- WTeSe(0001) [P6₃mc]: ML-r²SCAN+rVV10 surface energy 0.17 J/m2
- LiZn₃InS₅(001) [P1]: ML-r2SCAN meta-GGA surface energy 0.56 J/m2
- Hf2NbSn [Cmcm]: ML-r2SCAN meta-GGA estimated band gap 0.00 eV
- cubic germanium telluride (100) on top of SrCaSi (001): ML-r²SCAN+rVV10 (remark: this method failed a lab check) work of separation 1.23 J/m²
- ZrO2-terminated barium zirconate (001)–antimony (0001) interface: ML-r²SCAN+rVV10 with HSE06 band edges electron barrier 2.67 eV
- LiScP₄O₁₂ [C2/c]: ML-r2SCAN meta-GGA shear modulus 37.0 GPa
- ordered Sr₂RuI₀.₅Cl₀.₅O₆(114) [I4̄m2]: ML-RPBE adsorption energy of Cl by RPBE -0.38 eV
- La3BSe2 [Fddd]: ML-r2SCAN meta-GGA formation energy -1.56 eV/atom
- Er₂₄Be₄Cu₁₀Os₁₅ [Fmm2]: ML-r2SCAN meta-GGA (remark: 4f levels left out) estimated band gap 0.00 eV
- PdBi₂ contact to single-layer tin selenide: ML-r²SCAN+rVV10 unrelaxed work of separation 0.46 J/m²
- rhodium dioxide/O-terminated diamond (111) stack: ML-r²SCAN with HSE06 band edges (remark: this method failed a lab check) electron barrier 3.75 eV
- In₂₆Te₇₄ glass: ML-r²SCAN with HSE06's shift (remark: a learned potential made the glass; this method failed a lab check) estimated Tauc gap 0.80 eV
- CuSn₆IrRh₈ [R3̄m]: ML-r2SCAN meta-GGA estimated band gap 0.00 eV
- In₀.₇₅Al₀.₂₅P₀.₉₃₇₅Sb₀.₀₆₂₅–AlₓGa₁₋ₓAs (x = 0.25) heterointerface, coherently strained to (110)-oriented In₀.₀₁₉Ga₀.₉₈₁As: ML-HSE06 + SOC (remark: this method failed a lab check) electron barrier from the first layer into the second 0.10 eV
- Sr2ZrO4 [Pnma]: ML-r²SCAN0 formation energy -3.36 eV/atom
- amorphous Si41Al38Y13Ta8 oxynitride with 20% N: ML-r2SCAN meta-GGA (remark: a learned potential made the glass) formation energy -2.69 eV/atom
- Zr₁₀Sc₂Nb₇B₂C₁₂ [P31m]: ML-r2SCAN meta-GGA formation energy -0.79 eV/atom
- CoAlF5 [C2/m]: ML-HSE06 hybrid DFT electronic permittivity 2.10
- La₂RhGaO₆ [P2₁/c]: ML-HSE06 hybrid DFT estimated band gap 3.05 eV
- Gd₃W₂P₃N₁₂(100) [Ia3̄d]: ML-r2SCAN meta-GGA surface energy 2.00 J/m2
- Cu₂AuAsS₄(114) [I4̄2m]: ML-r²SCAN+rVV10 surface energy 0.45 J/m2
- In₀.₁₂₅Ga₀.₈₇₅As₀.₆₈₇₅Sb₀.₃₁₂₅–Zn₀.₈₁₂₅Mg₀.₁₈₇₅S₀.₇₅Te₀.₂₅ heterointerface, coherently strained to (001)-oriented GaAs: ML-HSE06 + SOC (remark: this method failed a lab check) electron barrier from the first layer into the second 0.29 eV
- Sr₁₆BeZn₇P₁₆ [P1], neutral P monovacancy (V_{P}), phosphorus-rich environment: ML-r²SCAN+rVV10 formation energy 2.90 eV
- HBr [Pnma]: ML-r²SCAN+rVV10 electron effective mass 0.45 m_e
- LiAg₂Bi₃SeS₂Cl₆ [P1̄]: ML-r2SCAN meta-GGA electronic permittivity by r2SCAN 6.33
- AgMg₂TlTe₄ [I4̄2m]: ML-r²SCAN and r²SCAN+rVV10 static dielectric constant 10.8
- AuIn2 on GaSb(110): ML-r2SCAN meta-GGA interface energy 0.58 J/m²
- Al₀.₈₇Hf₀.₁₃O₁.₅₆₅ glass: ML-r²SCAN+rVV10 (remark: a learned potential made the glass) formation energy -3.30 eV/atom
- TlCuHfS₃ [Pnma], Cu vacancy migration, ion charge: 2, path: the easiest: ML-r²SCAN+rVV10 on a learned potential's paths migration barrier 1.07 eV
- PtSn4 on CdTe(110): ML-r²SCAN with HSE06 band edges (remark: this method failed a lab check) electron barrier 0.31 eV
- BaRhSb [P2₁3]: ML-r²SCAN+rVV10 shear modulus 16.9 GPa
- monolayer antimonene on Pb(111): ML-r²SCAN+rVV10 with HSE06 band edges (remark: this method failed a lab check) electron barrier 0.64 eV